A fitted model's guesses for real and hypothetical materials (not first-principles results).

Q: What does ML-r2SCAN+rVV10 give for a-TeO₂–SiO₂–MgO–Al₂O₃ (47.7 mol% TeO₂, 33.2 mol% SiO₂, 15.5 mol% MgO, 3.6 mol% Al₂O₃) (remark: a learned potential made the glass)?
A: The modulus of elasticity is 57 GPa.